Estimates, from a fitted model

Columns: ML-estimated band gap [eV]; ML-estimated characteristic Debye temperature [kelvin]; ML-estimated mean atomic volume [Å³/atom]
Br6Pb3.2Ba0.8Se: 2.65 133 31
RbI0.85Cl0.15O3: 4.12 208 18.7
Rb2PbBr3Cl3: 2.35 128 32
Ca2 In1 O6 Sb1: 4.03 508 12.4
Ga0.92Sb1.08Se0.3: 0.66 242 28
La2 O5 Zr1: 4.97 416 15.6
CsZn0.8Cd0.2Cl3: 5.48 169 30
Cs2TiK2O4: 4.15 212 22
BiSBr0.57Cl0.43 (Pnma): 1.85 155 26
Bi2Br0.9Cl0.1IO2: 1.81 159 23
Al5 S12 Y3: 3.41 404 21
Na0.3Li0.7Cl: 8.72 367 18.9
Mn2 O7 Ta2: 3.08 418 11.8
Sb2Se1.6S1.4: 1.34 188 26
Cd0.85Ga0.15O: 2.51 342 13.0
N4 Na2 O11 Zn4: 3.51 312 12.4